{"compound": "RbPuVBr6Cl", "space_group": "C2/m", "method": "ML-HSE06 hybrid DFT", "estimated band gap [eV]": 2.01}